Estimated by a model fitted to DFT

[estimated r2SCAN+rVV10] I4/mcm Mo2B(211) on I4/mmm Pa(110): work of interfacial separation = 4.55 J/m2
[estimated r2SCAN+rVV10] rhombohedral CuAlO₂ (011̄2) with a hexagonal InN (112̄0) overlayer: work of interfacial separation = 1.29 J/m2
[estimated r2SCAN+rVV10] trigonal AgScSe₂ (101̄0) with a trigonal La₂O₃ (0001) overlayer: work of interfacial separation = 1.21 J/m2
[estimated r2SCAN+rVV10] body-centered tetragonal In (110) with a tetragonal MoSi₂ (110) overlayer: work of interfacial separation = 1.73 J/m2
[estimated r2SCAN+rVV10] Cmcm ScGe(010) on I41/amd Sn(100): work of interfacial separation = 1.53 J/m2
[estimated r2SCAN+rVV10] hexagonal Hf₅Ge₃ (101̄1) with a MoSi2-type TaNi₂ (110) overlayer: work of interfacial separation = 3.71 J/m2
[estimated r2SCAN+rVV10] orthorhombic Sr₃GeO (010) with a cubic MgS (100) overlayer: work of interfacial separation = 0.91 J/m2
[estimated r2SCAN+rVV10] tetragonal BaSe₃ (001) with a tetragonal Ca₄As₂O (001) overlayer: work of interfacial separation = 0.86 J/m2
[estimated r2SCAN+rVV10] tetragonal CuAu (101) with a hexagonal VB₂ (101̄1) overlayer: work of interfacial separation = 2.48 J/m2
[estimated r2SCAN+rVV10] rock-salt ErAs (100) with a trigonal HfTe₂ (0001) overlayer: work of interfacial separation = 0.46 J/m2
[estimated r2SCAN+rVV10] P4/mmm MnPt(101) on Pnnm FeP2(010) (remark: this method failed a lab check: work of separation): work of interfacial separation = 2.83 J/m2
[estimated r2SCAN+rVV10] P-3m1 ZrTe2(0001) on Fm-3m Au(110): work of interfacial separation = 0.93 J/m2
[estimated r2SCAN+rVV10] cubic AlP (110) with a cubic YIr₂ (100) overlayer (remark: this method failed a lab check: work of separation): work of interfacial separation = 2.48 J/m2
[estimated r2SCAN+rVV10] cubic IrP₃ (100) with a cubic FeRh (100) overlayer (remark: this method failed a lab check: work of separation): work of interfacial separation = 4.15 J/m2
[estimated r2SCAN+rVV10] P63/mmc SrIn2P2(10-10) on R-3m RbHoS2(10-14): work of interfacial separation = 0.6 J/m2
[estimated r2SCAN+rVV10] fcc Cu (110) with a monoclinic Nb₆C₅ (111̄) overlayer: work of interfacial separation = 3.38 J/m2
[estimated r2SCAN+rVV10] R-3m PdCoO2(0001) on Fd-3m SrPd2(111): work of interfacial separation = 3.4 J/m2
[estimated r2SCAN+rVV10] orthorhombic Ir₂Si (100) with an orthorhombic CoB (210) overlayer: work of interfacial separation = 4.39 J/m2
[estimated r2SCAN+rVV10] P63/mcm Y5Si3(10-10) on Pm-3m TiTc(110): work of interfacial separation = 3.62 J/m2
[estimated r2SCAN+rVV10] β-Ba₂TiO₄ (101̄) with a bcc W (110) overlayer (remark: this method failed a lab check: work of separation): work of interfacial separation = 1.55 J/m2
[estimated r2SCAN+rVV10] trigonal Si₃N₄ (101̄0) with a perovskite LaRhO₃ (100) overlayer: work of interfacial separation = 3.5 J/m2
[estimated r2SCAN+rVV10] rhombohedral Ga₂O₃ (101̄1) with a monoclinic TaSb₂ (001) overlayer (remark: this method failed a lab check: work of separation): work of interfacial separation = 2.34 J/m2
[estimated r2SCAN+rVV10] orthorhombic Ag₂SO₄ (001) with a L12 ThRh₃ (111) overlayer (remark: this method failed a lab check: work of separation): work of interfacial separation = 2.17 J/m2
[estimated r2SCAN+rVV10] CsCl-type HoHg (110) with a cubic HoTl (111) overlayer: work of interfacial separation = 1.95 J/m2